Predictions of a model fitted to DFT for real and hypothetical materials (not first-principles results).

an ML model of a learned potential run on melt-quenched amorphous Se32S68 (at.%) finished: ρ_mass = 2.67 g/cm^3
an ML model of a learned potential run on melt-quenched amorphous (SiO2)0.802(Y2O3)0.198 finished: ρ_mass = 3.21 g/cm^3
an ML model of a learned potential run on amorphous Ga81Mg19 oxynitride with 19% N finished: ρ_mass = 4.10 g/cm^3
an ML model of a learned potential run on amorphous Ti40Si33Sr27 oxide finished: ρ_mass = 3.68 g/cm^3
an ML model of a learned potential run on melt-quenched amorphous Ge3Sb14Te52S31 (at.%) finished: ρ_mass = 4.95 g/cm^3
an ML model of a learned potential run on amorphous Si82Ta9Y9 oxide finished: ρ_mass = 2.86 g/cm^3
an ML model of a learned potential run on amorphous Ta57As31Al12 oxynitride with 40% N finished: ρ_mass = 6.09 g/cm^3
an ML model of a learned potential run on melt-quenched amorphous (SiO2)0.78(Y2O3)0.128(Ta2O5)0.091 finished: ρ_mass = 3.62 g/cm^3
an ML model of a learned potential run on melt-quenched amorphous (SiO2)0.675(Al2O3)0.245(Sc2O3)0.079 finished: ρ_mass = 2.55 g/cm^3
an ML model of a learned potential run on melt-quenched amorphous (SiO2)0.693(Al2O3)0.255(Y2O3)0.052 finished: ρ_mass = 2.65 g/cm^3
an ML model of a learned potential run on melt-quenched amorphous Al0.48Si0.4Ta0.12O0.91N0.607 finished: ρ_mass = 3.71 g/cm^3
an ML model of a learned potential run on melt-quenched amorphous (SiO2)0.71(Sc2O3)0.239(Y2O3)0.052 finished: ρ_mass = 3.00 g/cm^3